Surrogate-model predictions

Task: estimate the estimated r2SCAN+rVV10 result for Re (0001) deposited on VN (110) (remark: this method has passed no lab check, and failed one on pairs that react).
Answer: work of interfacial separation per unit area 3.9 J m⁻²

Q: What does estimated r2SCAN+rVV10 give for Li (100) with a MnAs (10-10) overlayer?
A: The interface separation energy is 2 J m⁻².

Q: What does estimated r2SCAN+rVV10 give for trigonal La2O3 (01-11) with a KTbS2 (0001) overlayer?
A: The interface separation energy is 0.3 J m⁻².

Task: estimate the estimated r2SCAN+rVV10 result for GaP (111)B with a Xe (111) overlayer.
Answer: interface separation energy 0.2 J m⁻²

Task: estimate the estimated r2SCAN+rVV10 result for CaTiO3 (100) with a ZrB2 (10-11) overlayer (remark: this method failed a lab check: work of separation).
Answer: interface separation energy 1.6 J m⁻²

Q: What does estimated r2SCAN+rVV10 give for SnSb2Te4 (0001) with a MgBr2 (0001) overlayer?
A: The interface separation energy is 0.2 J m⁻².

Task: estimate the estimated r2SCAN+rVV10 result for P63/mmc Ti2GaN(0001) on Pna21 ZnCl2(110) (remark: this method failed a lab check: work of separation).
Answer: interface separation energy 2 J m⁻²

Task: estimate the estimated r2SCAN+rVV10 result for P-3m1 PdTe2(0001) on P63/mmc Mg(10-10).
Answer: interface separation energy 1.3 J m⁻²

Q: What does estimated r2SCAN+rVV10 give for RhF3 (01-12) with a ScAlO3 (001) overlayer?
A: The interface separation energy is 2.2 J m⁻².

Q: What does estimated r2SCAN+rVV10 give for Pm-3m VTc(110) on Pmn21 Cu2MgSiSe4(010) (remark: this method failed a lab check: work of separation)?
A: The interface separation energy is 1.8 J m⁻².

Task: estimate the estimated r2SCAN+rVV10 result for AlInAs2 (001) [zincblende (100)] with an Al (111) overlayer (remark: this method failed a lab check: work of separation).
Answer: interface separation energy 0.9 J m⁻²

Q: What does estimated r2SCAN+rVV10 give for BaO2 (001) with a GeSe (100) overlayer?
A: The interface separation energy is 0.4 J m⁻².

Q: What does estimated r2SCAN+rVV10 give for Rh (111) with a Li (100) overlayer?
A: The interface separation energy is 2.9 J m⁻².

Task: estimate the estimated r2SCAN+rVV10 result for P63/mmc MoTe2(0001) on R-3 SbI3(0001).
Answer: interface separation energy 0.2 J m⁻²

Q: What does estimated r2SCAN+rVV10 give for PtIn2 (111) with a ZrSi (010) overlayer?
A: The interface separation energy is 1.8 J m⁻².

Q: What does estimated r2SCAN+rVV10 give for Ga (100) with a MnPt (110) overlayer?
A: The interface separation energy is 2.9 J m⁻².

Task: estimate the estimated r2SCAN+rVV10 result for cubic ZrO2 (111) with a NbPd3 (101) overlayer (remark: this method failed a lab check: work of separation).
Answer: interface separation energy 2 J m⁻²

Q: What does estimated r2SCAN+rVV10 give for Cu3Au (111) deposited on tetragonal zirconia-type HfO2 (101) (remark: this method failed a lab check: a work of adhesion's change between two substrates)?
A: The work of interfacial separation per unit area is 0.8 J m⁻².

Q: What does estimated r2SCAN+rVV10 give for Ba3SnO (100) with an Ir2Si (010) overlayer?
A: The interface separation energy is 2.1 J m⁻².

Task: estimate the estimated r2SCAN+rVV10 result for Ir2Si (001) with a TiW (110) [bcc (110)] overlayer.
Answer: interface separation energy 4.9 J m⁻²

Task: estimate the estimated r2SCAN+rVV10 result for ZrTe2 (0001) with a Ta2Se3 (10-1) overlayer.
Answer: interface separation energy 0.3 J m⁻²

Q: What does estimated r2SCAN+rVV10 give for Hf3Te2 (001) with a TmTl (111) overlayer?
A: The interface separation energy is 1 J m⁻².

Task: estimate the estimated r2SCAN+rVV10 result for Hf2S (0001) with an Au (110) overlayer.
Answer: interface separation energy 4.1 J m⁻²

Q: What does estimated r2SCAN+rVV10 give for P42/mnm Ti2N(111) on Pnma CaSnO3(100) (remark: this method failed a lab check: work of separation)?
A: The interface separation energy is 4 J m⁻².

Q: What does estimated r2SCAN+rVV10 give for hexagonal Si3N4 (10-10) with a WB2 (0001) overlayer (remark: this method failed a lab check: work of separation)?
A: The interface separation energy is 3.8 J m⁻².

Task: estimate the estimated r2SCAN+rVV10 result for CoGe2 (201) with a ZrTe (10-10) overlayer.
Answer: interface separation energy 0.8 J m⁻²

Task: estimate the estimated r2SCAN+rVV10 result for Lu2O3 (110) with a RuAl (110) overlayer (remark: this method failed a lab check: work of separation).
Answer: interface separation energy 1.4 J m⁻²

Q: What does estimated r2SCAN+rVV10 give for P42/mnm RuO2(100) on P42/mnm MnO2(110) (remark: this method failed a lab check: work of separation)?
A: The interface separation energy is 1.5 J m⁻².

Task: estimate the estimated r2SCAN+rVV10 result for Pnnm OsP2(101) on I4/mmm SnF4(001).
Answer: interface separation energy 0.6 J m⁻²

Task: estimate the estimated r2SCAN+rVV10 result for Cu (110) with an Ag (110) overlayer.
Answer: interface separation energy 2.4 J m⁻²

Task: estimate the estimated r2SCAN+rVV10 result for MoO3 (100) with a ZrGeTe4 (010) overlayer.
Answer: interface separation energy 0.3 J m⁻²

Task: estimate the estimated r2SCAN+rVV10 result for P6322 Ni3N(0001) on Pm-3n W(111).
Answer: interface separation energy 5.4 J m⁻²